Predictions of a model fitted to DFT for known or invented materials (not calculations)

Compound  Space group  System  Theory  Remark  Result
non-crystalline Si-Y-La (32 at.% Y and 11 at.% La, balance Si)  -  -  ML-r²SCAN  a learned potential made the glass  mass density 4.5 g cm⁻³
KRb2Nb3Te6  P31m  -  ML-r2SCAN+rVV10  -  ΔHf -0.8 eV atom⁻¹
Mg2Ag3Mo7WO27  P1  -  ML-r2SCAN+U  -  effective mass of holes 16 mₑ
Tl2Pb2O3  C2/c  -  ML-r²SCAN  -  CBM effective mass 0.4 mₑ
α-LiGaGeO4  -  germanium vacancy  ML-HSE  further charges may be stable  (−1/0) defect level above the top of the valence band 2.9 eV
non-crystalline HfAlSrON (22.7 at.% Hf, 10.5 at.% Al, 8.8 at.% Sr, 33.6 at.% O and 24.3 at.% N)  -  -  ML-r²SCAN  a learned potential made the glass  εs 17
La6Bi5Te7 (0 1 0)  C222  -  ML-r2SCAN+rVV10  -  vacuum work function 4.3 eV
Ta4TiAsRh9C4  I-43m  -  ML-r²SCAN  without LO-TO splitting  maximum zone-center phonon frequency (no LO-TO splitting) 676 1/cm